Neural-network predictions for possibly hypothetical materials (not first-principles results):

Task: estimate the ML-DFT (r2SCAN) result for CaRh2Sn3 (Cmcm, orthorhombic).
Answer: interband ε2 at 5 eV 9.2

Task: estimate the ML-DFT (r2SCAN) result for CrN6Sc5Zr2 (Pnma, orthorhombic).
Answer: interband ε2 at 5 eV 6.82

Task: estimate the ML-DFT (r2SCAN) result for ThGe2B3Ru10Rh4 (I-4m2).
Answer: interband ε2 at 5 eV 10.1

Task: estimate the ML-DFT (r2SCAN) result for Bi3Ni5Sc (Cmcm, orthorhombic).
Answer: interband ε2 at 5 eV 8.6

Q: What does ML-DFT (r2SCAN) give for Ag2SnW2 (P4/mbm, tetragonal)?
A: The interband ε2 at 5 eV is 10.2.

Q: What does ML-DFT (r2SCAN) give for Co2Ge3La3Po2 (Pmm2, orthorhombic)?
A: The interband ε2 at 5 eV is 9.3.

Task: estimate the ML-DFT (r2SCAN) result for AgC4Nb8PtSn2 (P-4m2, tetragonal).
Answer: interband ε2 at 5 eV 11.2

Task: estimate the ML-DFT (r2SCAN) result for HfPd2Si (Cmcm, orthorhombic).
Answer: interband ε2 at 5 eV 8.5

Task: estimate the ML-DFT (r2SCAN) result for LaRuSi (P213, cubic).
Answer: interband ε2 at 5 eV 7.59

Task: estimate the ML-DFT (r2SCAN) result for AlCa2Zn2 (C2/c, monoclinic).
Answer: interband ε2 at 5 eV 4.76

Task: estimate the ML-DFT (r2SCAN) result for GaLaNiSi2 (I-4m2, tetragonal).
Answer: interband ε2 at 5 eV 10.8

Task: estimate the ML-DFT (r2SCAN) result for CuHf2Rh3 (P4mm, tetragonal).
Answer: interband ε2 at 5 eV 14.4

Q: What does ML-DFT (r2SCAN) give for Al3CoRh2Ti3 (P-62m, hexagonal)?
A: The interband ε2 at 5 eV is 9.6.

Q: What does ML-DFT (r2SCAN) give for Os2PrSi2 (I4/mmm, tetragonal)?
A: The interband ε2 at 5 eV is 10.0.

Q: What does ML-DFT (r2SCAN) give for La4Pt3Zn (Pmm2)?
A: The interband ε2 at 5 eV is 7.80.

Task: estimate the ML-DFT (r2SCAN) result for Sc2Ir2Zn (C2/c).
Answer: interband ε2 at 5 eV 9.2

Q: What does ML-DFT (r2SCAN) give for Hf3IrP2PdRh9Sn7 (R3m, rhombohedral)?
A: The interband ε2 at 5 eV is 10.3.

Q: What does ML-DFT (r2SCAN) give for MgAu2Zn2 (Immm)?
A: The interband ε2 at 5 eV is 3.60.

Q: What does ML-DFT (r2SCAN) give for B2BaRu2 (I4/mmm, tetragonal)?
A: The interband ε2 at 5 eV is 7.52.

Task: estimate the ML-DFT (r2SCAN) result for CoHfIr6 (P4/mmm, tetragonal).
Answer: interband ε2 at 5 eV 10.2

Task: estimate the ML-DFT (r2SCAN) result for AlMnPt2 (P4/mmm, tetragonal).
Answer: interband ε2 at 5 eV 7.42

Q: What does ML-DFT (r2SCAN) give for NSc4Si2 (I4/mmm, tetragonal)?
A: The interband ε2 at 5 eV is 8.14.

Task: estimate the ML-DFT (r2SCAN) result for Ag3In16Sr20Zn (Cmmm, orthorhombic).
Answer: interband ε2 at 5 eV 3.64

Q: What does ML-DFT (r2SCAN) give for AuCa4Si (R-3m, rhombohedral)?
A: The interband ε2 at 5 eV is 4.34.

Task: estimate the ML-DFT (r2SCAN) result for Li5V12O30 (P2/m).
Answer: interband ε2 at 5 eV 5.14

Task: estimate the ML-DFT (r2SCAN) result for CuGa6Pt5 (Immm, orthorhombic).
Answer: interband ε2 at 5 eV 7.72

Q: What does ML-DFT (r2SCAN) give for NiPtAs (Cmmm)?
A: The interband ε2 at 5 eV is 8.18.

Q: What does ML-DFT (r2SCAN) give for HfPd6As (P4/mmm)?
A: The interband ε2 at 5 eV is 8.9.

Q: What does ML-DFT (r2SCAN) give for Au2Co13Mg4Pt3Sc2 (R3m, rhombohedral)?
A: The interband ε2 at 5 eV is 6.36.

Task: estimate the ML-DFT (r2SCAN) result for Al5MoZn4 (P4/mmm, tetragonal).
Answer: interband ε2 at 5 eV 5.81

Q: What does ML-DFT (r2SCAN) give for IrMgNiTi (I-4m2, tetragonal)?
A: The interband ε2 at 5 eV is 8.9.

Task: estimate the ML-r2SCAN+rVV10 result for AgMg2S3 (Cmcm, orthorhombic).
Answer: interband ε2 at 5 eV 4.47